Estimates from a network trained on simulations for real and hypothetical materials

When the (010) surface of NaV(SO4)F2 (Pccn) is calculated with ML-r²SCAN, the γ_surf is 0.40 J/m2.